{"formula": "AgLuC₂O₆", "sg": "C2/c", "xc": "ML-r²SCAN", "valence-band separation Ev1 − Ev2 [eV]": 0.003}
{"formula": "LiNa₂Sb", "sg": "Cmcm", "xc": "ML-r2SCAN+rVV10", "valence-band separation Ev1 − Ev2 [eV]": 0.007}
{"formula": "C₇H₈Br₃P₄ORe", "sg": "P1̄", "xc": "ML-r2SCAN+rVV10", "valence-band separation Ev1 − Ev2 [eV]": 0.021}
{"formula": "WY₂Ra₃O₉", "sg": "P3̄m1", "xc": "ML-r²SCAN", "valence-band separation Ev1 − Ev2 [eV]": 0.003}
{"formula": "chalcopyrite lithium gallium diselenide", "xc": "ML-r2SCAN+rVV10", "valence-band separation Ev1 − Ev2 [eV]": 0.152}
{"formula": "GaNiNd₃Se₇", "sg": "P6₃", "xc": "ML-r2SCAN+rVV10", "valence-band separation Ev1 − Ev2 [eV]": 0.001}
{"formula": "Ga₂Ra₃O₆", "sg": "I4/mmm", "xc": "ML-r²SCAN", "valence-band separation Ev1 − Ev2 [eV]": 0.010}
{"formula": "Co₆CaCs₂O₃Br₁₅", "sg": "P1̄", "xc": "ML-r2SCAN+rVV10", "valence-band separation Ev1 − Ev2 [eV]": 0.026}
{"formula": "Ba₂SeF₂", "sg": "I4/mmm", "xc": "ML-r²SCAN", "valence-band separation Ev1 − Ev2 [eV]": 0.004}
{"formula": "ErBiSb₂O₈", "sg": "P2/c", "xc": "ML-r²SCAN", "valence-band separation Ev1 − Ev2 [eV]": 0.321}
{"formula": "V₂Mg₂BaO₈", "sg": "R3̄", "xc": "ML-r²SCAN", "valence-band separation Ev1 − Ev2 [eV]": 0.007}
{"formula": "V₂CeO₅", "sg": "Cmcm", "xc": "ML-r²SCAN", "valence-band separation Ev1 − Ev2 [eV]": 0.007}
{"formula": "MgSiTeO₆", "sg": "P3̄1c", "xc": "ML-r²SCAN", "valence-band separation Ev1 − Ev2 [eV]": 0.001}
{"formula": "Mg₂Li₃PSe₆", "sg": "Fddd", "xc": "ML-r²SCAN", "valence-band separation Ev1 − Ev2 [eV]": 0.024}
{"formula": "Cs2Cd3Ag2HgS6", "sg": "P-6m2", "xc": "ML-r2SCAN+rVV10", "valence-band separation Ev1 − Ev2 [eV]": 0.004}
{"formula": "InNaF₄", "sg": "C2/c", "xc": "ML-r²SCAN", "valence-band separation Ev1 − Ev2 [eV]": 0.004}
{"formula": "C₂₃H₃₄Te₃", "sg": "P1", "xc": "ML-r2SCAN+rVV10", "valence-band separation Ev1 − Ev2 [eV]": 0.275}
{"formula": "phosphorus(V) iodide", "sg": "P4/n", "xc": "ML-r2SCAN+rVV10", "valence-band separation Ev1 − Ev2 [eV]": 0.003}
{"formula": "CaSrOTe", "sg": "P6₃mc", "xc": "ML-r2SCAN+rVV10", "valence-band separation Ev1 − Ev2 [eV]": 0.001}
{"formula": "InB₂N₃", "sg": "P1", "xc": "ML-r²SCAN", "valence-band separation Ev1 − Ev2 [eV]": 0.410}
{"formula": "SnAu₂Se₃", "sg": "Cmc2₁", "xc": "ML-r2SCAN+rVV10", "valence-band separation Ev1 − Ev2 [eV]": 0.344}
{"formula": "MgO2", "sg": "I4/mmm", "xc": "ML-r²SCAN", "valence-band separation Ev1 − Ev2 [eV]": 0.054}
{"formula": "Ti7Tl16PtBr32F16", "sg": "C2/m", "xc": "ML-r2SCAN+rVV10", "valence-band separation Ev1 − Ev2 [eV]": 0.098}
{"formula": "MgNa₂H₄", "sg": "I4₁/acd", "xc": "ML-r²SCAN", "valence-band separation Ev1 − Ev2 [eV]": 0.068}
{"formula": "Se₄I₂O₁₅", "sg": "P1", "xc": "ML-r2SCAN+rVV10", "valence-band separation Ev1 − Ev2 [eV]": 0.188}
{"formula": "Rb4TeS", "sg": "P4/mmm", "xc": "ML-r2SCAN+rVV10", "valence-band separation Ev1 − Ev2 [eV]": 0.000}
{"formula": "PtSnO₆C", "sg": "P1", "xc": "ML-r2SCAN+rVV10", "valence-band separation Ev1 − Ev2 [eV]": 0.332}
{"formula": "Ge12H22SrN4O14", "sg": "P-1", "xc": "ML-r2SCAN+rVV10", "valence-band separation Ev1 − Ev2 [eV]": 0.112}
{"formula": "CsVO₆S", "sg": "C2/c", "xc": "ML-r²SCAN", "valence-band separation Ev1 − Ev2 [eV]": 0.001}
{"formula": "Li3Zn(CO3)(NbO4)", "sg": "P21", "xc": "ML-r²SCAN", "valence-band separation Ev1 − Ev2 [eV]": 0.005}
{"formula": "Be₄AsNBr₂", "sg": "I4̄", "xc": "ML-r²SCAN", "valence-band separation Ev1 − Ev2 [eV]": 0.021}
{"formula": "cadmium dibromide", "sg": "R3̄m", "xc": "ML-r2SCAN+rVV10", "valence-band separation Ev1 − Ev2 [eV]": 0.002}